Yes — the room-temperature ML-estimated bulk modulus K of Cu2K2O3 is 35.0 gigapascals.

aluminum gallium cobalt antimonide (Al9Ga3CoSb13) has an ML-estimated bulk modulus of approximately 54 GPa.

ML-estimated bulk modulus of platinum palladium telluride (Pt0.62Pd0.38Te2) at 300 K: 66 GPa

Sample: PtC2Au. Known ML-estimated bulk modulus B: 115 GPa.

A: orthorhombic copper iron selenide (CuFe2Se3) (space group #62) has an ML-estimated bulk modulus of 32.1 GPa.

> what's the room-temperature ML-estimated incompressibility of As2Pd3S8?
11 GPa

For Ce0.15Eu0.85B0.32Pd3: ML-estimated bulk modulus ≈ 120 GPa

NdMnAsO0.8F0.2 has an ML-estimated bulk modulus of 77 gigapascals at room temperature.

Datasheet — lutetium cadmium sulfide (Lu6Cd2S11)
ML-estimated bulk modulus ........ 101 GPa

hexagonal intermetallic MgAl2 (#194) is known to have a room-temperature ML-estimated bulk modulus of 65 gigapascals.